| formula | symmetry | functional | hole effective mass [m₀] |
|---|---|---|---|
| YCoTiO₅ | #55 | ML-r²SCAN+U | 6.8 |